| Compound | Symmetry | Functional | Result |
|---|---|---|---|
| Sc3MnO | Cmcm | ML-r²SCAN | v_m 4.18 km/s |
| orthorhombic KCuHfS3 | Cmcm, no. 63 | ML-r²SCAN | maximum phonon frequency 338 cm⁻¹ |
| SiCo5Sn6 | Immm | ML-r²SCAN | largest sphere-integrated spin magnetic moment 0.83 μ_B |
| tetragonal LaNiKP2 | P4/nmm, no. 129 | ML-r²SCAN | imaginary part of the interband dielectric function at 2 eV 7.7 |